| Compound | Symmetry | Functional | Young's modulus [GPa] |
|---|---|---|---|
| orthorhombic La₅Ga₂Sn₉Ir₂Rh₅ | Amm2, orthorhombic | ML-r2SCAN meta-GGA | 108 |
| monoclinic Sr₁₆La₈AlCo₇O₄₀ | P2₁, monoclinic | ML-r2SCAN+U | 134 |
| orthorhombic Al₉Ga₃Sb₈As₄ | Cmce, orthorhombic | ML-r2SCAN+rVV10 | 83 |
| tetragonal W₅Mg₄B₂ | I4/mmm, tetragonal | ML-r2SCAN meta-GGA | 192 |